A fitted model's guesses for known or invented materials

a-AlO1.29N0.14 deposited on SiGe by ML-r²SCAN with hybrid band edges (remark: a learned potential made the glass; this method failed a lab check) => conduction band lineup (Al1O1.29N0.14 measured from SiGe) 1.91 eV